Estimates for ideal, clean interfaces

Q: What does surrogate r²SCAN+rVV10 give for Pbam Ru5Si3(110) on P4/nmm SmSF(001) (remark: this method failed a lab check: work of separation)?
A: The W$_{sep}$ is 1.97 J/m^2.

Task: estimate the surrogate r²SCAN+rVV10 result for P63/mcm Y5Ge3(0001) on Fm-3m VH2(110).
Answer: W$_{sep}$ 2.33 J/m^2

Task: estimate the surrogate r²SCAN+rVV10 result for Fm-3m Co2FeAl(111) on Fm-3m YN(100) (remark: this method failed a lab check: work of separation).
Answer: W$_{sep}$ 2.22 J/m^2

Task: estimate the surrogate r²SCAN+rVV10 result for Pm-3m LaPd3(110) on P63/mmc BN(0001) (remark: this method failed a lab check: work of separation).
Answer: W$_{sep}$ 0.69 J/m^2

Task: estimate the surrogate r²SCAN+rVV10 result for Mg(0001) on LiCl(110) (rock salt structure) (remark: this method failed a lab check: a work of adhesion's change between two substrates).
Answer: W$_{sep}$ 0.3 J/m^2

Q: What does surrogate r²SCAN+rVV10 give for monoclinic NbTe$_{2}$(10$\bar{1}$) with a hexagonal BaAg$_{5}$(11$\bar{2}$1) overlayer?
A: The W$_{sep}$ is 0.97 J/m^2.

Q: What does surrogate r²SCAN+rVV10 give for the interface between TiN(001) and VSi-ended A15-structured V$_{3}$Si(001) (remark: this method has passed no lab check, and failed one on pairs that react)?
A: The W$_{sep}$ is 2.56 J/m^2.

Task: estimate the surrogate r²SCAN+rVV10 result for rhombohedral MoS$_{2}$(0001) with a hexagonal SrPd$_{5}$(10$\bar{1}$0) overlayer (remark: this method failed a lab check: work of separation).
Answer: W$_{sep}$ 1.23 J/m^2